Estimates for ideal, clean interfaces

* cubic RbF(100) covered by cubic NbRh3(111): ML-predicted r2SCAN+rVV10 (remark: this method failed a lab check: work of separation) W_sep 0.6 J/m2
* hexagonal MnTe(0001) covered by cubic HfO2(111): ML-predicted r2SCAN+rVV10 W_sep 0.3 J/m2
* cubic GaP(100) covered by cubic Ge(100): ML-predicted r2SCAN+rVV10 W_sep 1.6 J/m2
* Pn-3m Cu2O(111) on Pnnm FeAs2(001): ML-predicted r2SCAN+rVV10 W_sep 1.8 J/m2
* cubic LaS(100) covered by cubic TbZn(111): ML-predicted r2SCAN+rVV10 W_sep 1.6 J/m2
* Pm-3m RuAl(100) on Pm-3m LaB6(111): ML-predicted r2SCAN+rVV10 W_sep 4 J/m2
* I4/mmm SrGa4(103) on P-3m1 BaMg2As2(10-11): ML-predicted r2SCAN+rVV10 (remark: this method failed a lab check: work of separation) W_sep 1 J/m2
* orthorhombic NaMgF3(001) covered by cubic Sc3InN(110): ML-predicted r2SCAN+rVV10 (remark: this method failed a lab check: work of separation) W_sep 1 J/m2
* cubic Si(110) covered by cubic CoSi(110): ML-predicted r2SCAN+rVV10 (remark: this method failed a lab check: work of separation) W_sep 2.4 J/m2
* Fd-3m LaRu2(100) on P63/mmc Ti2AlC(0001): ML-predicted r2SCAN+rVV10 W_sep 4 J/m2
* cubic Ta(100) covered by tetragonal TiAl(110): ML-predicted r2SCAN+rVV10 W_sep 3.5 J/m2
* C2221 Y3TaO7(100) on Fm-3m K2S(110): ML-predicted r2SCAN+rVV10 W_sep 1.1 J/m2
* cubic Ca3PN(110) covered by orthorhombic AlTaO4(010): ML-predicted r2SCAN+rVV10 W_sep 1 J/m2
* orthorhombic TlF3(101) covered by rhombohedral Bi(0001): ML-predicted r2SCAN+rVV10 (remark: this method failed a lab check: work of separation) W_sep 1.3 J/m2
* Ama2 Sr2SnS4(100) on I-42d CuInSe2(110): ML-predicted r2SCAN+rVV10 W_sep 0.5 J/m2
* trigonal Te(10-10) covered by cubic ThGe(100): ML-predicted r2SCAN+rVV10 (remark: this method failed a lab check: work of separation) W_sep 1.1 J/m2